Estimates for ideal, clean interfaces

According to estimated r²SCAN+rVV10, a hexagonal NbN(10-10)/BaMg2P2(10-11) stack (remark: this method failed a lab check: work of separation) has an ideal work of separation of 0.84 J m⁻².
According to estimated r²SCAN+rVV10, the Pt(001)–B-terminated ScB2(0001) interface (remark: this method has passed no lab check, and failed one on pairs that react) has an ideal work of separation of 5.12 J m⁻².
At the estimated r²SCAN+rVV10 level, a Zr5Ge3(10-10)/ZrTe3(10-1) stack shows an ideal work of separation of 2.54 J m⁻².
At the estimated r²SCAN+rVV10 level, P21212 Pd7Se4(110) on P63/mmc Ta4AlC3(0001) shows an ideal work of separation of 3.84 J m⁻².
At the estimated r²SCAN+rVV10 level, a W2C(101)/Li2CeN2(0001) stack (remark: this method failed a lab check: work of separation) shows an ideal work of separation of 2.24 J m⁻².
At the estimated r²SCAN+rVV10 level, Sr(111) on Y-ended YB2(11−21) (aluminium diboride structure) (remark: this method has passed no lab check, and failed one on pairs that react) shows an ideal work of separation of 1.1 J m⁻².
According to estimated r²SCAN+rVV10, a Pt2Ge3(100)/CsAgO(110) stack (remark: this method failed a lab check: work of separation) has an ideal work of separation of 0.76 J m⁻².
According to estimated r²SCAN+rVV10, a CaMg2As2(0001)/rhombohedral Ga2O3(01-12) stack has an ideal work of separation of 1.57 J m⁻².
At the estimated r²SCAN+rVV10 level, P42/mnm TaO2(101) on Pm-3m SrTl(111) shows an ideal work of separation of 1.51 J m⁻².
According to estimated r²SCAN+rVV10, the Zn(0001)–B-terminated MgB2(0001) interface (remark: this method has passed no lab check, and failed one on pairs that react) has an ideal work of separation of 2.81 J m⁻².
At the estimated r²SCAN+rVV10 level, a perovskite CaSnO3(100)/PtP2(110) stack shows an ideal work of separation of 2.4 J m⁻².
According to estimated r²SCAN+rVV10, a Pd(111)/ZnAl2S4(110) stack (remark: this method failed a lab check: work of separation) has an ideal work of separation of 1.56 J m⁻².
According to estimated r²SCAN+rVV10, a Ni2Ge(100)/ZrGe(001) stack has an ideal work of separation of 3.09 J m⁻².
At the estimated r²SCAN+rVV10 level, a Fe(100)/LaAsTe(001) stack (remark: this method failed a lab check: work of separation) shows an ideal work of separation of 2.25 J m⁻².
According to estimated r²SCAN+rVV10, a Ta3AlC2(0001)/Hf2Ge(101) stack has an ideal work of separation of 4.24 J m⁻².
At the estimated r²SCAN+rVV10 level, a Zr5Si3(0001)/Pd2B(010) stack shows an ideal work of separation of 3.8 J m⁻².
At the estimated r²SCAN+rVV10 level, a TiSi2(010) [Cmcm]/Rb2PtCl6(111) stack (remark: this method failed a lab check: work of separation) shows an ideal work of separation of 1.4 J m⁻².
According to estimated r²SCAN+rVV10, Fm-3m Cu(100) on F-43m LuNiSb(110) (remark: this method failed a lab check: work of separation) has an ideal work of separation of 2.59 J m⁻².
According to estimated r²SCAN+rVV10, a Ti3AlC2(0001)/Ta2AlC(0001) stack has an ideal work of separation of 5.54 J m⁻².
According to estimated r²SCAN+rVV10, an Ag(111)/Cu2CdSnTe4(101) stack (remark: this method failed a lab check: work of separation) has an ideal work of separation of 1.24 J m⁻².
According to estimated r²SCAN+rVV10, a SnO2(101)/Ba3V2O8(0001) stack has an ideal work of separation of 0.77 J m⁻².
At the estimated r²SCAN+rVV10 level, a MgAg(110)/CuAl2(101) stack shows an ideal work of separation of 2.06 J m⁻².
At the estimated r²SCAN+rVV10 level, a PtSb(10-10)/MoN(10-11) stack shows an ideal work of separation of 1.81 J m⁻².
According to estimated r²SCAN+rVV10, a ScSi(001)/W2B(001) stack has an ideal work of separation of 3.55 J m⁻².